ML-r²SCAN+rVV10 predicts that the palladium gold fluoride PdAuF₆ (P2₁/c, no. 14) has a F_vib(100 K) of 48.4 meV per atom.
ML-r²SCAN+rVV10 gives Cu₂ZnSiMo₄ (I4̄2m, no. 121) a F_vib(100 K) of 36.5 meV per atom.
ML-r²SCAN predicts that the silver chromium titanium sulfide AgCrTiS₄ (I2₁2₁2₁, no. 24) has a F_vib(100 K) of 36.7 meV per atom.
ML-r²SCAN+U predicts that Be₇O₁₂As₂ (Imma, no. 74) has a F_vib(100 K) of 104.2 meV per atom.
ML-r²SCAN gives SrSi3 (P42/nmc) a F_vib(100 K) of 36.4 meV per atom.
ML-r²SCAN gives Ba2RhH6 (Fm-3m) a F_vib(100 K) of 125.7 meV per atom.
ML-r²SCAN gives the rubidium potassium zinc fluoride RbKZnF₄ (I4mm, no. 107) a F_vib(100 K) of 32.1 meV per atom.
ML-r²SCAN+U gives the scandium nickel ruthenium oxide Sc₂NiRuO₆ (P2₁/c, no. 14) a F_vib(100 K) of 66.1 meV per atom.
ML-r²SCAN+U predicts that ZnCdVP₂H₈F₂ (P1̄, no. 2) has a F_vib(100 K) of 147.9 meV per atom.
ML-r²SCAN predicts that the potassium thorium fluoride K₂ThF₆ (Immm, no. 71) has a F_vib(100 K) of 36.3 meV per atom.
ML-r²SCAN predicts that the Ca-Ru-Sn compound CaRuSn₂ (Cmcm, no. 63) has a F_vib(100 K) of 20.7 meV per atom.
ML-r²SCAN+rVV10 predicts that K₃SF₇ (P3m1, no. 156) has a F_vib(100 K) of 40.7 meV per atom.
ML-r²SCAN+rVV10 gives InAlS2 (R3m) a F_vib(100 K) of 34.8 meV per atom.
ML-r²SCAN gives Sr₃C₆O₉N₄ (P3, no. 143) a F_vib(100 K) of 111.0 meV per atom.
ML-r²SCAN predicts that the La-Zn-Ni-Ag compound La₅Zn₁₂NiAg₃ (Pmm2, no. 25) has a F_vib(100 K) of 14.1 meV per atom.
ML-r²SCAN+U predicts that Y2NiSnO6 (P-421m) has a F_vib(100 K) of 60.1 meV per atom.
ML-r²SCAN+rVV10 gives the aluminum zinc gold fluoride AlZnAuF₉ (P1̄, no. 2) a F_vib(100 K) of 53.7 meV per atom.
ML-r²SCAN gives Mg12Fe9PtO2 (Ibam) a F_vib(100 K) of 38.3 meV per atom.
ML-r²SCAN+rVV10 predicts that SiAsSe3 (R-3) has a F_vib(100 K) of 27.6 meV per atom.
ML-r²SCAN+U predicts that Sr₇CrB₆O₁₈ (P2₁, no. 4) has a F_vib(100 K) of 84.8 meV per atom.
ML-r²SCAN+rVV10 gives PbO₂F₃ (P1̄, no. 2) a F_vib(100 K) of 40.6 meV per atom.
ML-r²SCAN+U predicts that the calcium manganese zirconium oxide Ca₃Mn₂ZrO₉ (P2/m, no. 10) has a F_vib(100 K) of 65.0 meV per atom.
ML-r²SCAN gives Bi₂Cu₂BSbO₉ (P2₁/c, no. 14) a F_vib(100 K) of 68.9 meV per atom.
ML-r²SCAN+U+rVV10 gives CrOBr (Pmmn) a F_vib(100 K) of 52.8 meV per atom.